Machine-learning estimates, not calculations

* wurtzite GaN (P63mc), B on Ga's site next to La on Ga's site: estimated HSE06 (remark: shallow levels aren't counted) trap depth E_c − E_t (1+/0) 2.68 eV
* bixbyite In2O3, Cu–N complex (Cu_In–N_O): ML-HSE06 (remark: shallow levels aren't counted) trap depth E_c − E_t (4+/3+) 2.14 eV
* wurtzite ZnO (P63mc), Y on Zn's site next to Zr on Zn's site: ML-predicted HSE06 (remark: shallow levels aren't counted) trap depth E_c − E_t (3+/2+) 0.31 eV
* zincblende GaAs, Se–Ti complex (Se_As–Ti_Ga): estimated HSE06 (remark: shallow levels aren't counted) trap depth E_c − E_t (2+/1+) 1.2 eV
* BN (F-43m), Ag on B's site next to Cd on B's site: estimated HSE06 (remark: shallow levels aren't counted) trap depth E_c − E_t (0/1−) 4.44 eV
* baddeleyite-type HfO2, Na–S complex (Na_Hf–S_O): surrogate HSE06 (remark: shallow levels aren't counted) trap depth E_c − E_t (5+/3+) 4.54 eV
* alpha-Al2O3, Lu–O complex (Lu_Al–O_Al): estimated HSE06 (remark: shallow levels aren't counted) trap depth E_c − E_t (2+/1+) 7.12 eV
* ZnGaInO4 (P2/m, #10), Cd–S complex (Cd_Ga–S_O), modeled as an ordered alloy: ML-estimated HSE06 (remark: shallow levels aren't counted) trap depth E_c − E_t (5+/3+) 2.39 eV